Estimates for ideal, clean interfaces

Task: estimate the ML-predicted r2SCAN+rVV10 result for the Gd2BiO2(001)/NiB(111) interface.
Answer: work of interfacial separation 2.6 J m-2